PdMgPt6 (P4/mmm)
functional: ML-r²SCAN
ΔH_f (incl. SOC): -0.3 eV/atom